Estimates, from a fitted model

# ML-estimated band gap [eV]; ML-estimated Debye temperature [kelvin]; ML-estimated volume per atom [Å³]
cubic Li₂TiBr₆ (#225): 2.0 170 26
ZnAsNO₂: 3.7 350 14.0
ZrZnSe₃: 1.3 220 24
Er₃GaGeSe₂S₆: 2.3 270 21
Si0.61TePb0.39: 0.8 160 30
Lu₀.₆₁Nd₀.₃₉VO₄: 3.6 400 13.6
As₆C₆CoH₄: 1.9 220 16.8
CdGa₂GeS₆: 3.2 270 22
I₀.₈Br₀.₂: 1.3 100 42
LiPSe₂: 1.5 230 21
Sr0.4Cd7.6B5O15F: 3.4 350 12.0
LiCdN: 1.0 430 11.9
LiLa₂BS₅: 2.9 300 21
Ga₂Si(AuS₂)₂: 2.4 200 21
Cs₀.₉₅K₂Rb₀.₀₅BiCl₆: 3.3 160 33
Ba₂ZrSe₂S₂: 1.3 240 29
PCoSe: 0.43 510 14.8
Tl6Dy21ClS34 (C2/m): 2.2 230 25
KIn₀.₉Ho₀.₁Te₂O₆: 4.0 270 16.3
Rb₂LiYCl₆: 7.2 220 28
monoclinic BaSr₂WS₆ (#14): 2.0 230 26
Sr₀.₅Sc₀.₅B₆: 0.74 960 9.2
KCu₀.₉₇Ag₀.₀₃SnSe₃: 1.2 180 27
ZnS0.95O0.05: 3.4 340 19.4